Estimates for ideal, clean interfaces

## film of cubic LaRu2(111) on L10 MnPt(110)
estimated r2SCAN+rVV10 results
interfacial work of separation: 3 J m-2